Estimates for ideal, clean interfaces

crystal, theory, remark, work of separation [J/m²]
tetragonal Hf3Te2 (001) covered by orthorhombic Ru5Si3 (010), ML-r2SCAN+rVV10, -, 1.18
cubic Si (100) covered by L12 NbRh3 (111), ML-r2SCAN+rVV10, this method failed a lab check: work of separation, 3.74
hexagonal MgB2 (0001) covered by cubic ZrIr3 (111), ML-r2SCAN+rVV10, -, 5.32
Be (0001)/TiC (001), ML-r2SCAN+rVV10, "this method has passed no lab check, and failed one on pairs that react", 2.52
hexagonal ZnO (10-10) covered by orthorhombic Cu3Sn (100), ML-r2SCAN+rVV10, this method failed a lab check: work of separation, 1.29
tetragonal AgTcO4 (001) covered by monoclinic TaON (100), ML-r2SCAN+rVV10, -, 1.62
fcc Pd (100) covered by fcc Al (111), ML-r2SCAN+rVV10, -, 4.75
cubic PbS (100) covered by trigonal CaMg2N2 (0001), ML-r2SCAN+rVV10, -, 0.79
monoclinic ScTaO4 (110) covered by tetragonal PrOCl (001), ML-r2SCAN+rVV10, -, 0.39
L-Mg2NF (001) covered by orthorhombic RbO (001), ML-r2SCAN+rVV10, -, 0.29
Sr(001) on ZrSiO4(100) (zircon structure), ML-r2SCAN+rVV10, this method failed a lab check: a work of adhesion's change between two substrates, 1
trigonal Co2AlSi2 (0001) covered by cubic RuAl (100), ML-r2SCAN+rVV10, -, 5.36
cubic KNiF3 (100) covered by cubic YP (100), ML-r2SCAN+rVV10, this method failed a lab check: work of separation, 1.04
cubic ZnS (110) covered by cubic Cu3VS4 (110), ML-r2SCAN+rVV10, -, 0.86
cubic GaSb (110) covered by monoclinic Ta2Se3 (10-1), ML-r2SCAN+rVV10, this method failed a lab check: work of separation, 0.27
Co (0001)/SnO2 (101), ML-r2SCAN+rVV10, this method failed a lab check: a work of adhesion's change between two substrates, 2.33
hexagonal PtSb (10-10) covered by hexagonal Hf (10-11), ML-r2SCAN+rVV10, -, 3.23
AuCu3-type TmIn3 (110) covered by B2 VTc (110), ML-r2SCAN+rVV10, -, 2.84
rhombohedral SrCN2 (01-12) covered by orthorhombic RuB2 (100), ML-r2SCAN+rVV10, this method failed a lab check: work of separation, 1.06
antifluorite K2S (110) covered by tetragonal SrGa4 (101), ML-r2SCAN+rVV10, this method failed a lab check: work of separation, 0.79
Ni (001)/NiSi2 (111), ML-r2SCAN+rVV10, "this method has passed no lab check, and failed one on pairs that react", 4.11
R-3c IrF3(0001) on P-3m1 SnSe2(0001), ML-r2SCAN+rVV10, -, 1.16
bcc Li (100) covered by hexagonal Mg (10-10), ML-r2SCAN+rVV10, -, 1.11
cubic PdCu3 (100) covered by cubic LiZn (110), ML-r2SCAN+rVV10, -, 3.03
rhombohedral LaCuO3 (01-12) covered by orthorhombic ZrSi (010), ML-r2SCAN+rVV10, -, 5.28
fcc Rh (111) covered by cubic TiRu (100), ML-r2SCAN+rVV10, -, 5.66
cubic C (111) covered by CsCl-type NdZn (111), ML-r2SCAN+rVV10, this method failed a lab check: work of separation, 3.81
I4/mcm TiSb2(110) on F-43m AlP(110), ML-r2SCAN+rVV10, this method failed a lab check: work of separation, 1.06
R-3m CaCN2(01-12) on Immm Sr2PdO3(001), ML-r2SCAN+rVV10, -, 0.8
Pt3Sn(111) on CaWO4(001) (scheelite structure), ML-r2SCAN+rVV10, this method failed a lab check: a work of adhesion's change between two substrates, 0.49
tetragonal V3B2 (100) covered by cubic ZrRu (110), ML-r2SCAN+rVV10, -, 4.71
trirutile MgSb2O6 (001) covered by hexagonal NbN (10-10), ML-r2SCAN+rVV10, this method failed a lab check: work of separation, 1.98